Machine-learning estimates, not calculations

Formula, Space group, Case, Functional, Result
ZnSe, F-43m, "Sb in interstitial configuration in the +1 charge state, zinc-blende", ML-r2SCAN, migration barrier 0.73 eV
bixbyite Sc2O3, -, "Hf atom at an interstitial site, q = +2", ML-r2SCAN, diffusion barrier 2.24 eV
BeO, -, "interstitial In carrying total charge +1, wurtzite", estimated r2SCAN, migration energy 1.08 eV
ordered crystalline InGaZnO4, P2/m, "migration of the vanadium interstitial, doubly positive", estimated r2SCAN, migration barrier 1.09 eV
Si, Fd-3m, "migration of interstitial Ga, diamond-cubic, charge -1", ML-predicted r2SCAN, migration enthalpy 0.89 eV
HfO2, P21/c, "interstitial Re diffusion, monoclinic, charge +2", estimated r2SCAN, long-range migration barrier 3.34 eV
C, -, "vacancy-mediated Te_C (V_C partner) in the +2 charge state, diamond-cubic", estimated r2SCAN, kinetic barrier to long-range diffusion 10.6 eV
zinc-blende GaSb, -, Ge on interstitial sites with charge +2, ML-estimated r2SCAN, migration barrier 1.15 eV
HfSiO4, -, "Ar atom at an interstitial site carrying total charge 0, zircon-type", estimated r2SCAN, long-range migration barrier 0.17 eV
zinc-blende CdTe, -, vacancy-assisted Sn on Cd sites (with V_Cd) with charge -2, ML-HSE06, rate-limiting migration barrier 1.42 eV
Al2O3, -, "+1 state of interstitial N atoms, corundum", ML-estimated r2SCAN, rate-limiting migration barrier 2.59 eV
AlAs, -, "diffusing Ge interstitials carrying total charge +2, zinc-blende", surrogate HSE06, activation energy for migration 1.47 eV
ZrO2, P42/nmc, "Fe migration by the interstitial mechanism, tetragonal, charge +2", surrogate HSE06, diffusion barrier 2.3 eV
GeO2, P3121, "interstitial W diffusion, α-quartz, charge +6", ML-predicted r2SCAN, energy barrier for diffusion (excluding formation) 1.8 eV